Estimates, from a fitted model

# ML-estimated thermal conductivity [W/m·K]; ML-estimated Debye temperature Θ_D [K]; ML-estimated formation energy [eV/at.]; ML-estimated bulk modulus K [gigapascals]
In₀.₃₂Ga₀.₆₈As: 9, 298, -0.37, 68
K2.92Cs0.08SbS4: 1.0, 181, -1.1, 17.1
BiMgSe [F4̄3m]: 1.6, 181, -0.76, 39.4
Cs₃F₁₃Nb₂: 0.9, 166, -3.3, 14.0
H₆MnN₆O₂₀: 1.9, 283, -0.60, 16.2
Ir₂K₃La₃S₉: 1.5, 234, -1.6, 45.7
Al₅Fe₃O₁₂: 9, 742, -2.8, 202
KBiTe2: 0.78, 166, -0.61, 28.4
KSmTe₂: 1.8, 182, -1.6, 28.6
Eu4Ge3O12: 4.7, 378, -2.8, 122
Mg₈SiSn₃: 3.8, 385, -0.26, 44.9
Mg2GaAgSe4: 1.2, 226, -1.0, 53
YbPS2O: 2.2, 273, -1.8, 57
AlBa₂HoO₅: 1.8, 365, -3.4, 105
Cd₀.₅Hg₀.₅Te: 1.3, 144, -0.32, 39.4
Cd₃Ga₇NaO₁₄: 4.6, 404, -2.0, 139